Surrogate-model predictions for possibly hypothetical materials (not simulated directly)

[ML-r2SCAN+rVV10] melt-quenched amorphous Sb37As42Te21 (remark: a learned potential made the glass): Young's modulus = 29 GPa
[ML-r2SCAN+rVV10] amorphous N57Sc43 at 2.189 g/cm³ (remark: a learned potential made the glass): Young's modulus = 151 GPa
[ML-r2SCAN+rVV10] melt-quenched amorphous 35.1La2O3-55.4TeO2-9.5TiO2 (mol%) (remark: a learned potential made the glass): Young's modulus = 55 GPa
[ML-r2SCAN+rVV10] amorphous Ba47Ti28Ta25 oxide (remark: a learned potential made the glass): Young's modulus = 57 GPa
[ML-r2SCAN+rVV10] melt-quenched amorphous Ge31B17Se39Te13 (remark: a learned potential made the glass): Young's modulus = 28 GPa
[ML-r2SCAN+rVV10] amorphous Hf50Si31Zr19 oxide (remark: a learned potential made the glass): Young's modulus = 114 GPa
[ML-DFT-r2SCAN] a-Cu22W46B24Si8 (remark: a learned potential made the glass; the modulus is about 15% above a fully relaxed glass's): Young's modulus = 216 GPa
[ML-DFT-r2SCAN] melt-quenched amorphous Co48B45Zr7 (remark: a learned potential made the glass; the modulus is about 15% above a fully relaxed glass's): Young's modulus = 224 GPa
[ML-r2SCAN+rVV10] amorphous Mo58Ta42 at 1.373 g/cm³ (remark: a learned potential made the glass): Young's modulus = 124 GPa
[ML-r2SCAN+rVV10] melt-quenched amorphous 40.8In2O3·40.8SnO2·18.3ZnO (remark: a learned potential made the glass): Young's modulus = 112 GPa
[ML-r2SCAN+rVV10] melt-quenched amorphous C92Hf8 (3.235 g/cc) (remark: a learned potential made the glass): Young's modulus = 650 GPa
[ML-r2SCAN+rVV10] melt-quenched amorphous 60.9SiO2-21.7HfO2-8.7Al2O3-8.7WO3 (mol%) (remark: a learned potential made the glass): Young's modulus = 71 GPa
[ML-r2SCAN+rVV10] amorphous Hf66Mg15Cu13W6 oxide (remark: a learned potential made the glass): Young's modulus = 129 GPa
[ML-r2SCAN+rVV10] amorphous H48C29Lu23 at 2.269 g/cm³ (remark: a learned potential made the glass): Young's modulus = 152 GPa
[ML-r2SCAN+rVV10] melt-quenched amorphous Y28As11Te61 (remark: a learned potential made the glass): Young's modulus = 31 GPa
[ML-r2SCAN+rVV10] amorphous Te73Fe27 oxide (remark: a learned potential made the glass): Young's modulus = 49 GPa
[ML-DFT-r2SCAN] amorphous Fe67Co21Y12 (remark: a learned potential made the glass; the modulus is about 15% above a fully relaxed glass's): Young's modulus = 114 GPa
[ML-r2SCAN+rVV10] amorphous Sn64S36 oxide (remark: a learned potential made the glass): Young's modulus = 74 GPa
[ML-r2SCAN+rVV10] melt-quenched amorphous S36Se64 (remark: a learned potential made the glass): Young's modulus = 11 GPa
[ML-r2SCAN+rVV10] melt-quenched amorphous C41H59 (1.779 g/cc) (remark: a learned potential made the glass): Young's modulus = 97 GPa
[ML-r2SCAN+rVV10] melt-quenched amorphous GeO0.959N0.694 (remark: a learned potential made the glass): Young's modulus = 90 GPa
[ML-r2SCAN+rVV10] melt-quenched amorphous 19.8Nb2O5-34.7TeO2-28.7TiO2-16.8PbO (mol%) (remark: a learned potential made the glass): Young's modulus = 60 GPa
[ML-r2SCAN+rVV10] amorphous Ba51N49 at 3.021 g/cm³ (remark: a learned potential made the glass): Young's modulus = 84 GPa
[ML-r2SCAN+rVV10] amorphous B46H31N14Si9 at 2.345 g/cm³ (remark: a learned potential made the glass): Young's modulus = 233 GPa